## Y6Sb7As6P2 (space group Pn-3, no. 201)
ML-r2SCAN+rVV10 results
interband ε2 (3 eV): 16.0

## Ag2RhGa2 (space group P6_3/mmc, no. 194)
ML-r2SCAN results
interband ε2 (3 eV): 10.7

## HfMnCo2 (space group P4/mmm)
ML-r2SCAN results
interband ε2 (3 eV): 22.5

## Ba5Sr5In2Cu4 (space group Cmm2)
ML-r2SCAN results
interband ε2 (3 eV): 4.90

## La2RhIr4Mg3 (space group P-4m2, no. 115)
ML-r2SCAN results
interband ε2 (3 eV): 14.8

## Zn4In12Cu3NiAu12 (space group Pmmn, no. 59)
ML-r2SCAN results
interband ε2 (3 eV): 8.9

## Ba2Ag3In2 (space group Cmcm, no. 63)
ML-r2SCAN results
interband ε2 (3 eV): 8.9

## HoMnGe (space group Pnma, no. 62)
ML-r2SCAN results
interband ε2 (3 eV): 12.8

## ordered Sr0.5Ca0.5RhSi (space group P4mm, no. 99)
ML-r2SCAN results
interband ε2 (3 eV): 7.77

## ordered Hf0.5Zr1.5Al3Rh (space group P-4m2, no. 115)
ML-r2SCAN results
interband ε2 (3 eV): 14.6

## Ba2Ca3Al5Sn (space group P-6m2)
ML-r2SCAN results
interband ε2 (3 eV): 13.6

## Y5MgSi4 (space group Cmm2, no. 35)
ML-r2SCAN results
interband ε2 (3 eV): 12.1

## ZnGaTe5PdAu (space group P1)
ML-r2SCAN+rVV10 results
interband ε2 (3 eV): 10.2

## Sc3Hf4Mg (space group Pmm2, no. 25)
ML-r2SCAN results
interband ε2 (3 eV): 12.6

## Ir2Bi3 (space group P6_3/mmc, no. 194)
ML-r2SCAN results
interband ε2 (3 eV): 14.7

## ZrCo4Cu (space group F-43m)
ML-r2SCAN results
interband ε2 (3 eV): 16.2

## V20BiAs7C12 (space group R-3m, no. 166)
ML-r2SCAN results
interband ε2 (3 eV): 13.6

## La2Pd3RhZn4 (space group P-4m2)
ML-r2SCAN results
interband ε2 (3 eV): 10.6

## Ca2Pt4Ir3In (space group P-4m2, no. 115)
ML-r2SCAN results
interband ε2 (3 eV): 12.1

## V6SnPSe3O3 (space group P6_3/m, no. 176)
ML-r2SCAN results
interband ε2 (3 eV): 9.6

## SrPtGa (space group P6_3/mmc, no. 194)
ML-r2SCAN results
interband ε2 (3 eV): 6.64

## Al2ZrN3 (space group Cmc2_1, no. 36)
ML-r2SCAN results
interband ε2 (3 eV): 1.06

## Sr2AuGa2 (space group Amm2, no. 38)
ML-r2SCAN results
interband ε2 (3 eV): 8.2

## Ca2Pd4Al3Ge (space group P-4m2, no. 115)
ML-r2SCAN results
interband ε2 (3 eV): 4.30

## Ca3PdRh6Pt2 (space group R-3m, no. 166)
ML-r2SCAN results
interband ε2 (3 eV): 10.6

## ScPdCu (space group I4mm, no. 107)
ML-r2SCAN results
interband ε2 (3 eV): 12.6

## Y2Zn6Ni27Pd (space group P2_1/m, no. 11)
ML-r2SCAN results
interband ε2 (3 eV): 11.3

## Ba9Ca3Al4Bi4 (space group Pm-3m)
ML-r2SCAN results
interband ε2 (3 eV): 11.7

## AuCdIn2Te4 (space group Fmm2, no. 42)
ML-r2SCAN+rVV10 results
interband ε2 (3 eV): 8.8

## Ca2Ga5NiAg2 (space group P-3, no. 147)
ML-r2SCAN results
interband ε2 (3 eV): 12.1

## Mg4AuGa (space group C2/m)
ML-r2SCAN results
interband ε2 (3 eV): 6.76

## Sr2CuNi11B6Ru2 (space group P4/mmm)
ML-r2SCAN results
interband ε2 (3 eV): 11.0